formula & space group & system & theory & remark & result \\
\hline
Mg$_8$CoSn$_2$ & C2/m & - & ML-DFT-r2SCAN & - & phonon-limited resistivity at 300 K 43.7 μΩ cm \\
WSi2O7 & Pa-3 & - & ML-r²SCAN+rVV10 & - & mean electron mass 1.64 m_e \\
amorphous Si92Sc8 oxynitride with 7% N & - & - & ML-DFT-HSE06 & a learned potential made the glass & estimated gap with tail states 5.16 eV \\
ruthenium dioxide (100) grown on titanium carbide (100), lattice match 2 & - & - & ML-r²SCAN+rVV10 & this method failed a lab check & work of separation 2.11 J/m² \\
AgScAs2Se6 & P-31c & Br on Se's site, in the growth that favours it most & ML-r²SCAN+rVV10 with HSE06 band edges & further charges may be stable & formation energy with Fermi level in mid gap 1.14 eV \\
Pb$_4$Zr$_3$TiO$_{12}$ & P1 & - & ML-DFT-r2SCAN & - & static permittivity 73 \\
Ho$_2$Nb$_3$Co$_3$Sn$_4$Ge & I$\bar{4}$ & - & ML-DFT-r2SCAN & - & shear modulus 72 GPa \\
RbInBr2 & P4/mmm & - & ML-DFT-HSE06 & - & estimated band gap 2.00 eV \\